Surrogate-model predictions

2H-WSe2 (P63/mmc), O on Se's site next to interstitial Co by ML-predicted HSE06 -> binding energy (positive if they attract) (O_Se(0) + Co_i(0) → O_Se–Co_i(0)) 0.09 eV
gallium nitride, gallium–iron complex (Ga_i–Fe_i) by ML-estimated HSE06 (remark: shallow levels aren't counted) -> transition level above valence band (+1/0) 3.07 eV
hafnium oxide (Pca2_1, orthorhombic), zirconium–lutetium complex (ZrHf–LuHf) by ML-estimated HSE06 (remark: shallow levels aren't counted) -> transition level above valence band (0/-1) 0.56 eV
gallium arsenide, rhenium–germanium complex (ReGa–GeGa) by surrogate HSE06 -> binding energy (positive if they attract) (Ge_Ga(+1) + Re_Ga(-1) → Ge_Ga–Re_Ga(0)) 0.29 eV